compound  space group  system  functional  lattice thermal diffusivity [mm²/s]
Ge9MoW2Se6S18  P-6m2  at 300 K  ML-r²SCAN+rVV10  10.9
Sr2(CN2)Cl2  No. 12  evaluated at temperature T = 300 K  ML-r2SCAN  2.87
Y3MnInSe7  No. 2  evaluated at temperature T = 300 K  ML-r2SCAN  0.55
KLa2NbO6  No. 12  evaluated at temperature T = 300 K  ML-r2SCAN  1.77
Hg2CdS3  No. 11  evaluated at temperature T = 300 K  ML-r²SCAN+rVV10  0.351
YScN2  R-3m  at 300 K  ML-r2SCAN  5.7
LuYO3  No. 33  evaluated at temperature T = 300 K  ML-r2SCAN  1.25
Zn2MnTa2S8  C2/c  at 300 K  ML-r²SCAN+U  1.67